Estimated by a model fitted to DFT

alpha-quartz silica, defect pair of a Sb-on-Si substitution and a C interstitial (Sb(Si)–Cᵢ) by ML-hybrid DFT (HSE06) → binding energy (positive if they attract) (between neutral defects) 2.26 eV